At the ML-r2SCAN+U level, FeScO3 (P-1) (at 300 K) shows an isotopically pure lattice thermal conductivity of 9.2 W/(m K).
According to ML-r²SCAN, a (0001)-oriented surface of Ca2SrZn3 (R-3m, No. 166) has a surface energy of 0.56 J/m2.
At the ML-r²SCAN level, the O_Si–Si_O double antisite in Hf7SiO16 (P-1, No. 2) (charge: 0) shows an energy to exchange two nearby atoms of 9.26 eV.
At the ML-r2SCAN with HSE06 band edges level, copper substituting for lithium in RbLiMoO4 (Cc, No. 9) (at the defect's most favorable μ limit) (remark: further charges may be stable) shows a formation energy with Fermi level in mid gap of 0.36 eV.
At the ML-HSE level, a gold vacancy in Au2ZnSiTe2S2 (C2, No. 5) (remark: further charges may be stable) shows a transition level above valence band (0/-1) of 0.07 eV.
At the ML-r2SCAN, quasi-harmonic to first order level, In4Te2Se3 (P-3m1, No. 164) shows a mean linear thermal expansion at 300 K by r2SCAN of 17.9 10⁻⁶/K.
According to ML-r2SCAN+U and HSE06, MgHfV2O6 (P1, No. 1) has an electronic permittivity of 4.39.
At the ML-r²SCAN level, crystalline Zr3W on Al2O3, with 7 O/nm² at the interface (remark: a learned potential made the glass) shows a unrelaxed work of separation of 2.44 J/m².